Values estimated by a neural network for materials that may not exist (not first-principles results)

ML-r²SCANh run on HgCdSn2P4 in I-4, tetragonal (remark: without LO-TO splitting) finished: highest zone-center phonon frequency = 354 cm-1
ML-r2SCAN run on K5Ba3O3 in P4/nmm, tetragonal (remark: without LO-TO splitting) finished: highest zone-center phonon frequency = 377 cm-1
ML-r2SCAN run on La3V2O8(AsO4) in C2/c, monoclinic (remark: without LO-TO splitting) finished: highest zone-center phonon frequency = 935 cm-1
ML-r2SCAN run on Ag2Cr2SnS6 in C2/m, monoclinic (remark: without LO-TO splitting) finished: highest zone-center phonon frequency = 378 cm-1
ML-r²SCAN+rVV10 run on TlCuThSe3 in Cmcm, orthorhombic (remark: without LO-TO splitting) finished: highest zone-center phonon frequency = 208 cm-1
ML-r²SCAN+rVV10 run on TbP3S6 in P21/m (remark: without LO-TO splitting) finished: highest zone-center phonon frequency = 513 cm-1
ML-r2SCAN run on Na4Al2O9 in P21/c (remark: without LO-TO splitting) finished: highest zone-center phonon frequency = 1080 cm-1
ML-r2SCAN run on Rb2NaBiF6 in P63mc, hexagonal (remark: without LO-TO splitting) finished: highest zone-center phonon frequency = 473 cm-1
ML-r2SCAN run on Ta4Rh4Si7 in I4/mmm, tetragonal (remark: without LO-TO splitting) finished: highest zone-center phonon frequency = 461 cm-1
ML-r2SCAN run on LiLuP4O12 in C2/c, monoclinic (remark: without LO-TO splitting) finished: highest zone-center phonon frequency = 1330 cm-1
ML-r²SCAN+rVV10 run on HfSi2S4O2 in Ima2, orthorhombic (remark: without LO-TO splitting) finished: highest zone-center phonon frequency = 1005 cm-1
ML-r²SCAN+U run on Ti2NiMnO6 in P21/c, monoclinic (remark: without LO-TO splitting) finished: highest zone-center phonon frequency = 712 cm-1
ML-r2SCAN run on Mn2Al8Se7S7 in Pmn21, orthorhombic (remark: without LO-TO splitting) finished: highest zone-center phonon frequency = 499 cm-1
ML-r2SCAN run on monoclinic Cr3Te4 (remark: without LO-TO splitting) finished: highest zone-center phonon frequency = 228 cm-1
ML-r2SCAN run on Sr9Mg3Bi4S12F12 in Pnma, orthorhombic (remark: without LO-TO splitting) finished: highest zone-center phonon frequency = 451 cm-1
ML-r²SCAN+U run on P2UO6 in P-31m, trigonal (remark: without LO-TO splitting) finished: highest zone-center phonon frequency = 1032 cm-1
ML-r2SCAN run on Ti7Ta4O24 in Pmmm, orthorhombic (remark: without LO-TO splitting) finished: highest zone-center phonon frequency = 907 cm-1
ML-r2SCAN run on Y3Nb9SO20 in Ima2 (remark: without LO-TO splitting) finished: highest zone-center phonon frequency = 781 cm-1
ML-r²SCAN+U run on V3Ge2Sb4Mo3O18 in R3, rhombohedral (remark: without LO-TO splitting) finished: highest zone-center phonon frequency = 794 cm-1
ML-r²SCANh run on SrMo2O4 in P1, triclinic (remark: without LO-TO splitting) finished: highest zone-center phonon frequency = 654 cm-1
ML-r²SCAN+rVV10 run on Rb2Ba8SeS in P-3m1 (remark: without LO-TO splitting) finished: highest zone-center phonon frequency = 183 cm-1
ML-r2SCAN run on Ti6V3Cr2Sn6Rh3C7 in P1, triclinic (remark: without LO-TO splitting) finished: highest zone-center phonon frequency = 708 cm-1
ML-r²SCAN+rVV10 run on CdZnTeSe in Cc, monoclinic (remark: without LO-TO splitting) finished: highest zone-center phonon frequency = 204 cm-1
ML-r²SCAN+U run on CaMn5O8 in I-4m2, tetragonal (remark: without LO-TO splitting) finished: highest zone-center phonon frequency = 634 cm-1